Surrogate-model predictions

ML-r²SCAN+rVV10 run on Cu15Si4(110) with a PdGa(110) overlayer finished: work of separation (WoS) = 3 J/m^2
ML-r²SCAN+rVV10 run on SrZn2P2(10-11) with a MoP2(010) overlayer (remark: this method failed a lab check: work of separation) finished: work of separation (WoS) = 0.8 J/m^2
ML-r²SCAN+rVV10 run on P63/mcm Nb5N6(0001) on Fm-3m NdSb(100) finished: work of separation (WoS) = 1.6 J/m^2
ML-r²SCAN+rVV10 run on CaZn2As2(10-11) with a La2O2S(01-11) overlayer finished: work of separation (WoS) = 1.2 J/m^2